# Approximate values from a learned model for real and hypothetical materials (not calculations)

| Compound | Symmetry | Functional | Spin polarisation at Fermi level [%] |
|---|---|---|---|
| cubic Gd₄CuIn | F4̄3m, cubic | ML-r2SCAN | 4 |
| orthorhombic Mn₂Fe₁₀Co₅Sn₈IrPd₆ | Fddd, orthorhombic | ML-r2SCAN | -29 |
| monoclinic WCo₂Sb₆ | C2/m, monoclinic | ML-r2SCAN+rVV10 | 10 |
| Ti2MnNbIr2Al2 | P-4m2 | ML-r2SCAN | -38 |